Estimates, from a fitted model

# ML-estimated elastic constant C33 [GPa]; ML-estimated energy of formation [eV/atom]; ML-estimated Debye temperature [kelvins]
BeCl3Rb | 29.8 -2.01 185
SiN0.01C0.99 | 505 -0.35 1100
Sr0.0006Al0.888Mg0.0554Hf0.056N | 334 -1.62 812